Note: every value here is a machine-learned estimate of the named method's result; none was calculated or measured. Some random noise has been added.

For the Zr5Ge3/Si(110) interface with an interstitial Pt atom (remark: an idealized interface), the ML-predicted r2SCAN segregation energy per atom (most stable interface position minus a position inside the semiconductor) is -2.8 eV.
System: substitutional As at an interface site in the VPt/SiGe(110) stack (remark: an idealized interface); functional: ML-predicted r2SCAN; segregation energy (best interface site versus semiconductor bulk, negative values favour pile-up): -0.3 eV.
For the Ti2AlN (MAX phase)/Si(001) interface with an extra Na atom between lattice sites (remark: an idealized interface), ML-predicted r2SCAN gives the minimum segregation energy (interface minus semiconductor interior, at the most favourable site) as -1.2 eV.
For one Mn atom in an interstitial position where Mn5Ge3 meets SiGe(110) (remark: an idealized interface), we find the ML-predicted r2SCAN minimum segregation energy (interface minus semiconductor interior, at the most favourable site) to be -2.6 eV.
The ML-predicted r2SCAN segregation energy for Sn on the Ge sublattice at the interface that Ge(110) forms with Ru (hcp) (remark: an idealized interface) is -0.6 eV.
The short answer is that the ML-predicted r2SCAN segregation energy for interstitial Zr at the Ca5Ge3 (relaxed from COD 1525750)/Si(110) interface (remark: an idealized interface) is -0.9 eV.
According to ML-predicted r2SCAN, the interfacial segregation energy for Ga on the Ge sublattice sitting between the NiSi (MnP type) film and the Ge(001) surface (remark: an idealized interface) equals -0.51 eV.
Note that the ML-predicted r2SCAN interfacial dopant segregation energy for the amorphous TiO2/Si(001) heterointerface hosting a single Sn atom replacing Si (remark: an idealized interface; a learned potential made the glass) is 0.2 eV.
Turning to an interface between NiSi and Ge(110) containing Ni at an interstitial site (remark: an idealized interface), the ML-predicted r2SCAN segregation energy (negative when the best interface site is more stable than a site inside the semiconductor) amounts to -1.75 eV.
The dopant segregation energy for the Nb5Si3/Ge(001) heterointerface hosting a single vanadium interstitial (remark: an idealized interface), according to ML-predicted r2SCAN, is -3.6 eV.
ML-predicted r2SCAN puts the segregation energy per atom (most stable interface position minus a position inside the semiconductor) for N on the Si sublattice at the Co/Si(001) interface (remark: an idealized interface) at -2.3 eV.
What does ML-predicted r2SCAN give for the segregation energy per dopant atom of a single N interstitial in the interfacial region of Mo3Ge/Si(110) (remark: an idealized interface)? -1.7 eV.
Next is the Be-on-Ge substitution located at the Ge(001)/TaC boundary (remark: an idealized interface), where ML-predicted r2SCAN puts the interfacial segregation energy at -1.2 eV.
The ML-predicted r2SCAN result for the segregation energy (negative when the best interface site is more stable than a site inside the semiconductor) of a single Pd interstitial where NbSi2 (CrSi2 type) meets SiGe(001) (remark: an idealized interface) is -1.68 eV.
For an extra B atom between lattice sites at the Si(111) face beneath a layer of Au3Zn (remark: an idealized interface), ML-predicted r2SCAN gives the best-site segregation energy (interface minus semiconductor interior) as -2.4 eV.
Result for a substitutional Be atom at the boundary between Si(001) and a film of Gd (hcp) (remark: an idealized interface), ML-predicted r2SCAN level, segregation energy (final minus initial energy as the dopant leaves the semiconductor interior for the best interface site): about -2.29 eV.
ML-predicted r2SCAN segregation energy per atom (most stable interface position minus a position inside the semiconductor) for Ga substituting for Si at the buried interface of Pd-covered Si(111) (remark: an idealized interface): -0.7 eV.
